Output of a DFT surrogate (not simulated directly):

| Compound | Space group | Theory | Daylight transmittance of a 10 nm film [%] |
|---|---|---|---|
| Ba₂YScZn₂₀ | R3m | ML-r2SCAN | 15 |